Surrogate-model predictions for possibly hypothetical materials (not simulated directly).

Ta₃Zr on a HfSiO₄ substrate by ML-DFT-r2SCAN (remark: a learned potential made the glass; this method failed a lab check) -> effective workfunction Φ_eff 4.00 eV
Mn₃Pt on a HfO₂ substrate, interfacial oxygen 2 nm⁻² by ML-DFT-r2SCAN (remark: a learned potential made the glass; this method failed a lab check) -> effective workfunction Φ_eff 4.45 eV
crystalline RhPt on amorphous Al2O3 by ML-DFT-r2SCAN (remark: a learned potential made the glass; this method failed a lab check) -> effective workfunction Φ_eff 5.41 eV
crystalline YOsN₂ on an Al₂O₃ substrate by ML-DFT-r2SCAN (remark: a learned potential made the glass; this method failed a lab check) -> effective workfunction Φ_eff 3.90 eV
crystalline Ti3Al on amorphous HfO2 by ML-DFT-r2SCAN (remark: a learned potential made the glass; this method failed a lab check) -> effective workfunction Φ_eff 3.66 eV
Be₃Ta on an Al₂O₃ substrate by ML-DFT-r2SCAN (remark: a learned potential made the glass; this method failed a lab check) -> effective workfunction Φ_eff 3.80 eV
NbPt on a SiO₂ substrate by ML-DFT-r2SCAN (remark: a learned potential made the glass; this method failed a lab check) -> effective workfunction Φ_eff 4.32 eV
crystalline IrMo on amorphous ZrO2 by ML-DFT-r2SCAN (remark: a learned potential made the glass; this method failed a lab check) -> effective workfunction Φ_eff 4.37 eV
MoSr on a SiO₂ substrate by ML-DFT-r2SCAN (remark: a learned potential made the glass; this method failed a lab check) -> effective workfunction Φ_eff 2.94 eV
WSi on amorphous ZrO2 by ML-DFT-r2SCAN (remark: a learned potential made the glass; this method failed a lab check) -> effective workfunction Φ_eff 4.08 eV
crystalline W3Ag on amorphous HfSiO4 with 7 O/nm² between them by ML-DFT-r2SCAN (remark: a learned potential made the glass; this method failed a lab check) -> effective workfunction Φ_eff 4.98 eV
CuMo on an Al₂O₃ substrate, interfacial oxygen 4.5 nm⁻² by ML-DFT-r2SCAN (remark: a learned potential made the glass; this method failed a lab check) -> effective workfunction Φ_eff 4.83 eV